Learned estimates of DFT results for possibly hypothetical materials (not calculations):

Formula & Theory & Remark & Metal gate effective work function [eV] \\
\hline
Sb3Hf on a-ZrO2, with 2 O/nm² at the interface & ML-DFT (r2SCAN) & a learned potential made the glass; this method failed a lab check & 4.10 \\
Re3Pt on amorphous HfSiO4 & ML-DFT (r2SCAN) & a learned potential made the glass; this method failed a lab check & 4.68 \\
crystalline Zr3ScC4 on amorphous ZrO2 with 7 O/nm² between them & ML-DFT (r2SCAN) & a learned potential made the glass; this method failed a lab check & 3.98 \\
W3V on a-HfO2 & ML-DFT (r2SCAN) & a learned potential made the glass; this method failed a lab check & 3.83 \\
crystalline Ti3Mg on a-HfO2 & ML-DFT (r2SCAN) & a learned potential made the glass; this method failed a lab check & 3.56 \\
Co3Mo on a-HfO2 & ML-DFT (r2SCAN) & a learned potential made the glass; this method failed a lab check & 4.20 \\
Ni3Zn on a-HfO2 & ML-DFT (r2SCAN) & a learned potential made the glass; this method failed a lab check & 4.13 \\
HfFe on a-Al2O3 & ML-DFT (r2SCAN) & a learned potential made the glass; this method failed a lab check & 3.67 \\